Estimates for ideal, clean interfaces

Na(111) [Im3̄m]/WN(101̄0) [P6̄m2] was studied in estimated r²SCAN+rVV10, where its work of separation equals 1.2 J/m².